# Predictions of a model fitted to DFT for real and hypothetical materials

[ML-HSE06] (010)-oriented La2O4Rb2 surface (Pbam), from the bulk band edges: E_vac − E_VBM = 3.56 eV
[ML-r²SCAN+rVV10] (010)-oriented CaF8Y2 surface (Cm), from the bulk band edges: E_vac − E_VBM = 9.05 eV
[ML-HSE06] (102)-oriented HgS4SnZn surface (I-4), from the bulk band edges: E_vac − E_VBM = 6.95 eV
[ML-HSE06] (001)-oriented HfO6Ti2 surface (C2/m), from the bulk band edges: E_vac − E_VBM = 7.61 eV
[ML-r²SCAN+rVV10] Sr2SnPAs (P21/m), (10-1) surface, from the bulk band edges: E_vac − E_VBM = 3.49 eV
[ML-HSE06] (0001)-oriented BiO6ScY2 surface (R-3), from the bulk band edges: E_vac − E_VBM = 4.74 eV
[ML-HSE06] KMgBi (Pnma), (101) surface, from the bulk band edges: E_vac − E_VBM = 2.80 eV
[ML-r2SCAN] (111)-oriented C23H13NO2 surface (P2_1/m), from the bulk band edges: E_vac − E_VBM = 5.49 eV
[ML-r²SCAN+U] (201)-oriented Br4CdLi2 surface (Cmmm), from the bulk band edges: E_vac − E_VBM = 7.17 eV
[ML-HSE06] (11-20)-oriented Ga2O6Sr3 surface (R-3m), from the bulk band edges: E_vac − E_VBM = 4.45 eV
[ML-r²SCAN+U] BaCrF6 (R-3), (0001) surface, from the bulk band edges: E_vac − E_VBM = 8.44 eV
[ML-r²SCAN+rVV10] (100)-oriented Al3GaSb4 surface (P-43m), from the bulk band edges: E_vac − E_VBM = 4.88 eV
[ML-HSE06] (110)-oriented GeHg2Se4 surface (I-42m), from the bulk band edges: E_vac − E_VBM = 6.27 eV
[ML-HSE06] (100)-oriented Bi2CsO6V surface (P2_1/m), from the bulk band edges: E_vac − E_VBM = 5.44 eV
[ML-HSE06] (131)-oriented CaSr5Te6 surface (C2/m), from the bulk band edges: E_vac − E_VBM = 4.86 eV
[ML-HSE06] (112)-oriented Ba2O5Se surface (I4mm), from the bulk band edges: E_vac − E_VBM = 6.04 eV